Estimates for ideal, clean interfaces

A15 Nb3Au(100)/tetragonal SnO(001) was studied in surrogate r2SCAN+rVV10 (remark: this method failed a lab check: work of separation), where its interface separation energy equals 1.58 J/m2.
orthorhombic ZrTe5(010)/trigonal La2O3(01-11) was studied in surrogate r2SCAN+rVV10 (remark: this method failed a lab check: work of separation), where its interface separation energy equals 0.4 J/m2.
cubic YZn(111)/413 MAX phase AlTi4N3(0001) was studied in surrogate r2SCAN+rVV10, where its interface separation energy equals 3.42 J/m2.
fcc Pd(111)/hexagonal Ni3N(0001) was studied in surrogate r2SCAN+rVV10, where its interface separation energy equals 4.44 J/m2.